Table 1. Selected properties of LiSe. ML-estimated thermal conductivity: 1.71 W/(m K)

Table 1. Selected properties of DyAs2S. ML-estimated thermal conductivity: 3.32 W/(m K)

Table 1. Selected properties of HfBaSe3. ML-estimated thermal conductivity: 1.13 W/(m K)

Table 1. Selected properties of Rb0.8Cs0.2F. ML-estimated thermal conductivity: 0.60 W/(m K)

Table 1. Selected properties of Ta0.87Co0.13N. ML-estimated thermal conductivity: 21.2 W/(m K)

Table 1. Selected properties of Co2O3. ML-estimated thermal conductivity: 20.2 W/(m K)

Table 1. Selected properties of Be3Ge2S6. ML-estimated thermal conductivity: 2.53 W/(m K)

Table 1. Selected properties of CoTeO2 (space group R-3m, rhombohedral). ML-estimated thermal conductivity: 39.7 W/(m K)

Table 1. Selected properties of CdTe3 (space group P-421m, tetragonal). ML-estimated thermal conductivity: 0.51 W/(m K)

Table 1. Selected properties of SmOBr0.9Cl0.1. ML-estimated thermal conductivity: 2.96 W/(m K)

Table 1. Selected properties of Rb2SrV4O12. ML-estimated thermal conductivity: 0.317 W/(m K)